A machine-learned model estimated all of the following values to approximate the stated functional; they are not calculations or measurements. Some random noise has been added.

Within estimated r2SCAN+rVV10, the interfacial work of separation for In(101) in contact with Mo2C(111) (ζ-Fe2N structure) across an interface containing O impurities at 1.0e15 cm⁻² (remark: this method has passed no lab check, and failed one on pairs that react) comes to 1.7 J/m2.
System: one Zn atom in an interstitial position at the plane of contact between ScGa2 and Si(001) (remark: an idealized interface); functional: estimated r2SCAN; best-site segregation energy (interface minus semiconductor interior): about -1.89 eV.
The interstitial-to-cluster binding energy for an extra Na atom between lattice sites held at the vacancy-dopant cluster SeV in germanium (remark: all defects neutral), according to estimated HSE06, is 0.9 eV.
For a system consisting of a dopant-vacancy complex of composition AlV in Si (Fd-3m) with the S interstitial attached, the estimated HSE06 trapping energy (energy released when the neutral cluster binds one more neutral interstitial) is about 5.0 eV.
Checked the estimated r2SCAN interfacial dopant segregation energy for a single Ru interstitial at the interface between ZrSi (FeB type) and Ge(001) (remark: an idealized interface) and got -3.2 eV.
Property: interfacial segregation energy (energy at the preferred interface site, taking the semiconductor interior as zero); system: a single Te atom replacing Si at the TiPt8/Si(110) interface (remark: an idealized interface); estimated r2SCAN value: -1.7 eV.
The defect-defect binding energy for SiGe containing an interstitial O atom and a single B atom replacing Si as nearest neighbours (remark: all defects neutral), according to estimated HSE06, is 0.2 eV.
The binding energy (separated minus paired, all defects neutral) for a defect pair in ZnSe (F-43m) with the Cr interstitial next to Bi on the Se sublattice, according to estimated HSE06, is 2.6 eV.
For the neutral-state binding energy for a complex of one B atom in place of a host Ge atom and the H-on-Si substitution at nearest-neighbour separation in SiGe (F-43m), the estimated HSE06 value is 0.4 eV.
The estimated HSE06 binding energy (separated minus paired, all defects neutral) for the first-neighbour pair formed by Zn at an interstitial site and a single S interstitial in Ge is 1.3 eV.
